monoclinic AlH3 (C2/c), (31-1) surface, from the bulk band edges
functional: ML-r2SCAN+U
E_vac − E_VBM: 6.9 eV

amorphous Ti70Ca17Zr13 oxide
functional: ML-r2SCAN+rVV10
remark: a learned potential made the glass
ρ: 4.0 g/cc

orthorhombic ThAu (Pnma), (100) surface
functional: ML-r²SCAN
specific surface energy: 1.3 J/m²

SrNb2Ge2 (I4/mmm), (105) surface
functional: ML-r²SCAN
electron work function: 3.2 eV

a-Ge0.26As0.39Sb0.08Te0.27
functional: ML-r2SCAN+rVV10
remark: a learned potential made the glass
ρ: 5.3 g/cc

tetragonal C37H28O4 (I-4), neutral Va_H, H-rich growth conditions
functional: ML-r2SCAN+rVV10
defect formation energy: 1.8 eV

a-As0.17Se0.83
functional: ML-HSE
remark: a learned potential made the glass
predicted energy gap excluding band tails: 2.2 eV

trigonal Be7GeN6 (P3), temperature: 300
functional: ML-r²SCAN
isotopically pure average lattice thermal conductivity at 300 K (r2SCAN, BTE): 24 W m-1 K-1

triclinic Lu4(Te4O10)(SO4)4 (P-1)
functional: ML-r²SCAN
predicted E_gap: 4.4 eV

non-crystalline HfZrTaOx (Hf:Zr:Ta = 71:16:13)
functional: ML-r2SCAN+rVV10
remark: a learned potential made the glass
formation energy: -3.6 eV per atom

tetragonal Li2(N3)I (P4/mbm)
functional: ML-HSE
ion-clamped dielectric constant: 3.3

rhombohedral Pa4BiN2 (R-3m), (10-14) surface
functional: ML-r²SCAN
electron work function: 3.1 eV